Estimates, from a fitted model

# ML-estimated volume per atom [Å³]; ML-estimated characteristic Debye temperature [K]
KNdC8O8, 13.00 337
LiO₆Si₂Yb, 11.53 515
OsSe1.98S0.02, 17.43 357
Ba-In-Zn compound BaIn₂Zn₂, 25.5 218
Te6Si11Br2, 26.8 229
In2BV0.3P2.7O12, 12.59 446
Na₆Ho₂₁Te₃₄Cl, 31.4 178
NiBiSe₀.₉₄S₀.₀₆O, 17.12 213